Machine-learning estimates, not calculations

Calculations on Sn migration by the interstitial mechanism in ZrO2 (P42/nmc) (tetragonal, charge 0) with surrogate HSE06 yield a migration barrier of 1.23 eV.
With ML-estimated r2SCAN, we obtain for titanium diffusing interstitially in tetragonal stannous oxide (q=+4) a migration barrier of 1.11 eV.
With ML-r2SCAN, we obtain for the oxygen–vacancy pair moving on the tellurium sublattice in zinc telluride (ZnTe) (q=0) a migration barrier of 2.02 eV.
With surrogate HSE06, we obtain for selenium diffusing interstitially in germanium (Ge) (q=0) a migration barrier of 1.34 eV.
With ML-estimated r2SCAN, we obtain for Mn migration by the interstitial mechanism in CdTe (F-43m) (zinc-blende, charge 0) a migration barrier of 0.43 eV.
With estimated r2SCAN, we obtain for Cr migration by the vacancy mechanism in SiC (F-43m) (3C, on Si's site, paired with a vacancy of Si, charge 0) a migration barrier of 5.5 eV.
Calculations on Ge migration by the vacancy mechanism in BAs (F-43m) (zinc-blende, on B's site, paired with a vacancy of B, charge 0) with ML-estimated HSE06 yield a migration barrier of 3.78 eV.
Calculations on chlorine diffusing interstitially in anatase titania (q=+3) with ML-estimated r2SCAN yield a migration barrier of 1.35 eV.